Q: What does ML-r2SCAN+rVV10 give for the Pt (100)–monolayer SnSe2 interface?
A: The unrelaxed work of separation W_sep is 3.19 J m⁻².

Task: estimate the ML-r2SCAN+rVV10 result for Al2Bi2F8Na2S3 (space group P-62c, hexagonal).
Answer: hole effective mass mh* 1.15 mₑ

Task: estimate the ML-r2SCAN+U result for BaFeLuMnO5 (space group P4mm, tetragonal) (remark: without LO-TO splitting).
Answer: ω_max(Γ) 661 cm⁻¹

Task: estimate the ML-r2SCAN+rVV10 with HSE06 band edges result for R-3c InF3(0001) on P42/n Ag4GeS4(101).
Answer: VBM of InF3 relative to Ag4GeS4 -4.45 eV

Task: estimate the ML-DD-RSH-CAM result for N_{O} in yttrium(III) oxide (Y2O3) (space group C2/m, monoclinic) (remark: further charges may be stable).
Answer: (−/0) level relative to the valence band maximum 3.02 eV

Q: What does ML-hybrid DFT (HSE06) give for Ru23Sb7Si28Zr3 (space group Immm, orthorhombic)?
A: The estimated energy band gap is 0.00 eV.

Q: What does ML-r2SCAN+U give for FeO6Ti2V (space group P1, triclinic)?
A: The hole effective mass mh* is 14.5 mₑ.

Q: What does ML-r2SCAN+rVV10 with HSE06 band edges give for a film of I41/a SrMoO4 (101) on Fd-3m C (110), coincidence cell 2?
A: The VBM of SrMoO4 relative to C is -0.98 eV.

Task: estimate the ML model of a dielectric-dependent hybrid with spin–orbit coupling result for the SrSnO3/La0.5Bi0.5In0.5Y0.5O3 heterojunction on LaYO3(001) (remark: this method failed a lab check).
Answer: CBM of La0.5Bi0.5In0.5Y0.5O3 relative to SrSnO3 1.52 eV

Task: estimate the ML-DFT (r2SCAN) result for glassy Bi2O3-Al2O3 (molar ratio 59:41) (remark: a learned potential made the glass).
Answer: static dielectric constant ε0 18.5

Q: What does ML-DFT (r2SCAN) give for a Cu3Y/a-HfO2 gate stack (remark: a learned potential made the glass; this method failed a lab check)?
A: The effective gate work function φm,eff is 3.46 eV.

Task: estimate the ML-DFT (r2SCAN) result for a (114) slab of InLa3Se2 (space group Immm, orthorhombic).
Answer: electron work function 3.01 eV

Task: estimate the ML-DFT (r2SCAN) result for Ir6RuTi (space group P4/mmm, tetragonal).
Answer: mean linear CTE at room temperature 6.7 ×10⁻⁶ K⁻¹

Q: What does ML-DFT (r2SCAN) give for amorphous SiO2/HfO2 with a mixed-oxide dipole layer (75% Ta, 25% Sr) (remark: a learned potential made the glass; this method failed a lab check; the HfO2 is largely crystalline)?
A: The ΔVt is -0.440 V.

Task: estimate the ML-DFT (r2SCAN) result for a dilute Zn impurity in bcc wolfram.
Answer: enthalpy of dissolution of the solute from its elemental form 1.23 eV

Q: What does ML-DFT (r2SCAN) give for a dilute Se impurity in zirconium (Zr) (space group P63/mmc, hexagonal)?
A: The enthalpy of dissolution of the solute from its elemental form is -1.16 eV.

Q: What does ML-DFT (r2SCAN) give for a ReTi/a-Al2O3 gate stack (remark: a learned potential made the glass; this method failed a lab check)?
A: The effective gate work function φm,eff is 3.80 eV.

Q: What does ML-r2SCAN+rVV10 give for GeO6P2Rb2 (space group R-3m, rhombohedral)?
A: The estimated energy band gap is 3.94 eV.

Q: What does ML-DFT (r2SCAN) give for the (100) surface of K2NaAlF6 (space group Fm-3m)?
A: The specific surface energy is 0.54 J m⁻².

Q: What does ML-r2SCAN+U give for Ba3FeInO6 (space group R-3c, rhombohedral)?
A: The hole effective mass mh* is 7.1 mₑ.

Q: What does ML-DFT (r2SCAN) give for B2Co2CrY3 (space group Pmc21, orthorhombic)?
A: The ħω_p is 1.74 eV.

Q: What does ML-hybrid DFT (HSE06) give for BaO4SiSr (space group P3, trigonal)?
A: The high-frequency dielectric constant is 2.97.

Task: estimate the ML-DFT (r2SCAN) result for NiPd3Ge4 (space group Pmc21).
Answer: B0 137 GPa

Q: What does ML-r2SCAN+rVV10 give for AsGaIn2Se3 (space group Cm, monoclinic)?
A: The directionally averaged lattice thermal conductivity κl at room temperature for a monoisotopic composition (Peierls–Boltzmann equation, r2SCAN) is 4.4 W/(m·K).